# Approximate values from a learned model for possibly hypothetical materials (not calculations)

When Hf$_{2}$Sc$_{2}$Ti in Cmcm is calculated with ML-r²SCAN, the cohesive energy per atom is 5.01 eV atom⁻¹.

When ordered CrTe$_{0.5}$S$_{0.5}$ in P$\bar{6}$m2 is calculated with ML-r2SCAN+rVV10, the cohesive energy per atom is 3.81 eV atom⁻¹.

We ran ML-r²SCAN on Tb$_{2}$TiMn$_{4}$Fe in P$\bar{4}$2m and found that its cohesive energy per atom is 3.86 eV atom⁻¹.

We ran ML-r²SCAN on SrMgCu$_{3}$ in I$\bar{4}$m2 and found that its cohesive energy per atom is 3.02 eV atom⁻¹.